Estimated by a model fitted to DFT

| Crystal | Functional | Remark | Result |
|---|---|---|---|
| cubic Ir (111) on top of trigonal SiO<sub>2</sub> (01-11) | estimated r²SCAN+rVV10 | this method failed a lab check: work of separation | work of interfacial separation 1.82 J m-2 |
| Be(0001) on TiO2(110) (brookite structure) | estimated r²SCAN+rVV10 | this method failed a lab check: a work of adhesion's change between two substrates | work of separation (WoS) 0.89 J m-2 |